ML-DFT-r2SCAN predicts that Ta2Ni/InGaAs2(001) has an interfacial energy σ of 0.6 J m-2.
ML-DFT-r2SCAN gives Cr3Ga/AlGaSb2(001) an interfacial energy σ of 1.6 J m-2.
ML-DFT-r2SCAN predicts that IrSi/InAlAs2(110) has an interfacial energy σ of 1.2 J m-2.
ML-DFT-r2SCAN gives MoNi3/BAs(110) an interfacial energy σ of 1.3 J m-2.
ML-DFT-r2SCAN gives Nb3In/ZnO(10-10) an interfacial energy σ of 0.2 J m-2.
ML-DFT-r2SCAN predicts that Zr5Si3/AlGaN2(0001) has an interfacial energy σ of 0.5 J m-2.
ML-DFT-r2SCAN gives CrP2 on 4H-SiC(000-1) an interfacial energy σ of 1.8 J m-2.
ML-DFT-r2SCAN gives Hf2Cu/Si(110) an interfacial energy σ of -0.1 J m-2.
ML-DFT-r2SCAN predicts that BaGe/β-Ga2O3(-201) has an interfacial energy σ of -2.4 J m-2.
ML-DFT-r2SCAN predicts that Ni2Si/In2AsP(001) has an interfacial energy σ of 1.3 J m-2.
ML-DFT-r2SCAN predicts that V2B3/AlGaN2(0001) has an interfacial energy σ of 2.1 J m-2.
ML-DFT-r2SCAN gives VCoSi/c-BN(110) an interfacial energy σ of 4.3 J m-2.
ML-DFT-r2SCAN predicts that Sc2Pt/O-terminated diamond(111) has an interfacial energy σ of -6.6 J m-2.
ML-DFT-r2SCAN gives TiAl3 on GaN(10-10) an interfacial energy σ of 0.5 J m-2.
ML-DFT-r2SCAN gives TaIr/Ga2AsP(110) an interfacial energy σ of 1.1 J m-2.
ML-DFT-r2SCAN predicts that TaPt2/Ga2AsSb(001) has an interfacial energy σ of 0.9 J m-2.
ML-DFT-r2SCAN gives PdSi/H-terminated diamond(111) an interfacial energy σ of 0.2 J m-2.
ML-DFT-r2SCAN predicts that SrSi/H-terminated diamond(100) has an interfacial energy σ of 0.7 J m-2.
ML-DFT-r2SCAN predicts that ZrN on ZnSe(110) has an interfacial energy σ of 1.1 J m-2.
ML-DFT-r2SCAN gives LaPb3 on GaAs(001) an interfacial energy σ of 0.0 J m-2.
ML-DFT-r2SCAN predicts that HfSi/c-BN(110) has an interfacial energy σ of 3.0 J m-2.
ML-DFT-r2SCAN gives Sc2Pt/AlGaN2(0001) an interfacial energy σ of -0.7 J m-2.
ML-DFT-r2SCAN gives Lu/ZnO(10-10) an interfacial energy σ of -7.1 J m-2.
ML-DFT-r2SCAN predicts that TiRu/6H-SiC(000-1) has an interfacial energy σ of 2.4 J m-2.
ML-DFT-r2SCAN predicts that LaIr5/In2AsP(001) has an interfacial energy σ of -0.7 J m-2.
ML-DFT-r2SCAN predicts that YGe on 3C-SiC(001) has an interfacial energy σ of 1.8 J m-2.
ML-DFT-r2SCAN gives CaSi2/β-Ga2O3(100) an interfacial energy σ of -3.3 J m-2.
ML-DFT-r2SCAN gives LaPt5/GaSb(110) an interfacial energy σ of 0.1 J m-2.
ML-DFT-r2SCAN gives Ru2Si/InAlP2(110) an interfacial energy σ of 0.7 J m-2.
ML-DFT-r2SCAN gives NiP3/CdS(0001) an interfacial energy σ of 0.9 J m-2.
ML-DFT-r2SCAN predicts that Ti5Si3/InGaP2(110) has an interfacial energy σ of 0.3 J m-2.
ML-DFT-r2SCAN predicts that HfAl3/AlAs(001) has an interfacial energy σ of 1.1 J m-2.